Machine-learning estimates, not calculations

[ML-r²SCAN+rVV10] C2/m CoGe(100) on I4/mcm Fe2B(001): work of separation = 3.7 J/m²
[ML-r²SCAN+rVV10] Pm-3m TmAu(100) on P-3m1 CaZn2P2(0001) (remark: this method failed a lab check: work of separation): work of separation = 2.1 J/m²
[ML-r²SCAN+rVV10] NiS(02-21)/AlInAs2(100) [zincblende (110)] junction (remark: this method failed a lab check: work of separation): work of separation = 1 J/m²
[ML-r²SCAN+rVV10] Pm-3n Nb3Au(110) on Pm-3m RuAl(110): work of separation = 4.9 J/m²
[ML-r²SCAN+rVV10] monoclinic HfO2(10-1)/KZnF3(110) junction: work of separation = 1.7 J/m²
[ML-r²SCAN+rVV10] Ca(110)/Na(100) junction: work of separation = 0.7 J/m²
[ML-r²SCAN+rVV10] GaSb(100)/NbFeSb(110) junction: work of separation = 1.8 J/m²
[ML-r²SCAN+rVV10] ZrH2(112)/CoPt(100) junction: work of separation = 3.3 J/m²
[ML-r²SCAN+rVV10] VH2(111)/Cr(111) junction: work of separation = 3.2 J/m²
[ML-r²SCAN+rVV10] Pm-3m TbHg(100) on P-43m Cu3TaTe4(100) (remark: this method failed a lab check: work of separation): work of separation = 1.9 J/m²
[ML-r²SCAN+rVV10] AlAs(111)A/BaMg2Sb2(0001) junction: work of separation = 1 J/m²
[ML-r²SCAN+rVV10] NbPd3(101)/ScGe(111) junction: work of separation = 3 J/m²
[ML-r²SCAN+rVV10] TiGe2(010)/fcc Co(111) junction: work of separation = 3.3 J/m²
[ML-r²SCAN+rVV10] ZrSi(010)/HfSe2(0001) junction (remark: this method failed a lab check: work of separation): work of separation = 0.3 J/m²
[ML-r²SCAN+rVV10] Zr(10-10)/PbI2(0001) [4H polytype] junction (remark: this method failed a lab check: work of separation): work of separation = 1.3 J/m²
[ML-r²SCAN+rVV10] RbTmO2(0001)/6H SiC(0001)B junction: work of separation = 0.8 J/m²